Crystal & Symmetry & System & Theory & Work function [eV] \\
\hline
TaSi$_3$ & R$\bar{3}$m & (20$\bar{2}$5) surface & ML-GGA-PBEsol & 4.61 \\